To the reader: each result here is what a machine-learned model estimates the named functional would give, not a calculation or measurement. Some random noise has been added.

The bulk-to-interface transfer energy (dopant energy at the best interface site minus that in the semiconductor) that ML-predicted r2SCAN assigns to Te substituting for Si at the interface that Si(110) forms with ScGa3 (remark: an idealized interface) is -2.86 eV.
In the ML-predicted r2SCAN description of the Hf2Ga3/Ge(111) interface with a single Nb interstitial (remark: an idealized interface), the segregation energy (minimum dopant energy over interface sites minus its energy within the semiconductor) is -3.5 eV.
Based on ML-predicted HSE06, the pair binding energy for SiGe (F-43m) with Ni substituting for Ge sitting right next to Li on the Si sublattice (remark: all defects neutral) is estimated at 1.15 eV.
For one Bi atom in place of a host Ti atom next to Te at a site normally held by O in rutile TiO2, the neutral-state binding energy at the ML-predicted HSE06 level of theory is 0.6 eV.
